compound; functional; remark; electron barrier [eV]
amorphous ErInO3/GaN interface; ML-r2SCAN with hybrid band edges; "a learned potential made the glass; this method failed a lab check; 4f levels left out"; -0.55
amorphous Ho0.7Mg0.3O1.35 on monolayer MoTe2; ML-r2SCAN with hybrid band edges; "a learned potential made the glass; this method failed a lab check; 4f levels left out"; 2.71
amorphous Al0.8In0.2O1.5/MoTe2 monolayer interface; ML-r2SCAN with hybrid band edges; "a learned potential made the glass; this method failed a lab check"; 0.46
amorphous Sm2O3/GaAs interface; ML-r2SCAN with hybrid band edges; "a learned potential made the glass; this method failed a lab check; 4f levels left out"; 1.56
amorphous Ba0.7Si0.3O1.3/MoTe2 monolayer interface; ML-r2SCAN with hybrid band edges; "a learned potential made the glass; this method failed a lab check"; 2.99
amorphous Hf0.5Sn0.5O1.22N0.52/4H-SiC interface; ML-r2SCAN with hybrid band edges; "a learned potential made the glass; this method failed a lab check"; -0.96
amorphous La0.9In0.1O1.5 on Ge; ML-r2SCAN with hybrid band edges; "a learned potential made the glass; this method failed a lab check"; 2.45
amorphous Hf0.6Y0.4O1.8/4H-SiC interface; ML-r2SCAN with hybrid band edges; "a learned potential made the glass; this method failed a lab check"; 0.59